{"compound": "BeO(0001)B on PbSe(100)", "method": "ML-r2SCAN+rVV10", "remark": "this method failed a lab check", "ideal work of separation (W_sep) [J/m²]": 0.72}
{"compound": "InTaO4(010) on NbB2(0001), lattice match 3", "method": "ML-r2SCAN+rVV10", "remark": "this method failed a lab check", "ideal work of separation (W_sep) [J/m²]": 3.06}
{"compound": "P63/mmc Ru(0001) on P-3m1 SrZn2As2(10-11)", "method": "ML-r2SCAN+rVV10", "remark": "this method failed a lab check", "ideal work of separation (W_sep) [J/m²]": 1.90}
{"compound": "P4/mmm NbRu(110) on Fm-3m SrTe(100)", "method": "ML-r2SCAN+rVV10", "remark": "this method failed a lab check", "ideal work of separation (W_sep) [J/m²]": 1.39}